Approximate values from a learned model for real and hypothetical materials (not first-principles results)

## Y2ZrMoO8 (I-4)
ML-r2SCAN meta-GGA results
highest polar longitudinal frequency: 850 cm-1

## CsCr5S8 (C2/m)
ML-r²SCAN+rVV10 and r²SCAN results
highest polar longitudinal frequency: 393 cm-1

## Sr2CaMoN4 (Fddd)
ML-r2SCAN meta-GGA results
highest polar longitudinal frequency: 878 cm-1

## Sn15TiO17 (Pmm2)
ML-r²SCAN and r²SCAN+rVV10 results
highest polar longitudinal frequency: 742 cm-1

## AuAlTe2 (Ibam)
ML-r²SCAN and r²SCAN+rVV10 results
highest polar longitudinal frequency: 347 cm-1

## Mg4CaF10 (I4/m)
ML-r2SCAN meta-GGA results
highest polar longitudinal frequency: 579 cm-1

## GeSe (Cmc21)
ML-r²SCAN and r²SCAN+rVV10 results
highest polar longitudinal frequency: 259 cm-1

## RbSr2Cr4O12 (C2/m)
ML-r²SCAN+U and HSE06 results
highest polar longitudinal frequency: 1022 cm-1

## C11H13BrO (P21)
ML-r²SCAN+rVV10 and r²SCAN results
highest polar longitudinal frequency: 3294 cm-1

## K3SbGe4 (Pmmn)
ML-r2SCAN meta-GGA results
highest polar longitudinal frequency: 247 cm-1

## TiSn3SbF11 (P1)
ML-r2SCAN meta-GGA results
highest polar longitudinal frequency: 603 cm-1

## Cs2OsCl2F4 (Fmmm)
ML-r²SCAN and r²SCAN+rVV10 results
highest polar longitudinal frequency: 578 cm-1

## NaTa2GaGe2O10 (R3m)
ML-r2SCAN meta-GGA results
highest polar longitudinal frequency: 923 cm-1

## ordered NiSiAs0.5P1.5 (C2)
ML-r2SCAN meta-GGA results
highest polar longitudinal frequency: 501 cm-1

## Rb2MgI4 (I4/mmm)
ML-r²SCAN+U+rVV10 and HSE06 results
highest polar longitudinal frequency: 242 cm-1

## VAlO4 (I-4)
ML-r2SCAN meta-GGA results
highest polar longitudinal frequency: 1052 cm-1

## K3Cr2AgO8 (P-1)
ML-r2SCAN meta-GGA results
highest polar longitudinal frequency: 994 cm-1

## FeBiO5 (C2/c)
ML-r²SCAN+U and HSE06 results
highest polar longitudinal frequency: 874 cm-1

## LiCuAl2S4 (I-4)
ML-r2SCAN meta-GGA results
highest polar longitudinal frequency: 525 cm-1

## CoCO3 (Pbca)
ML-r²SCAN+U and HSE06 results
highest polar longitudinal frequency: 1598 cm-1

## TiSn7Se14O2 (P21/c)
ML-r²SCAN and r²SCAN+rVV10 results
highest polar longitudinal frequency: 589 cm-1

## Ac3Pm2Ir5O15 (P63)
ML-r2SCAN meta-GGA results
highest polar longitudinal frequency: 685 cm-1

## BaSrSiO4 (P-4m2)
ML-r2SCAN meta-GGA results
highest polar longitudinal frequency: 972 cm-1

## InSi2P (Cmcm)
ML-r²SCAN and r²SCAN+rVV10 results
highest polar longitudinal frequency: 492 cm-1